Ba3Sr10CaB8S26 [P63] was studied in ML-r2SCAN (remark: without LO-TO splitting), where its ω<sub>max</sub>(Γ) equals 892 1/cm.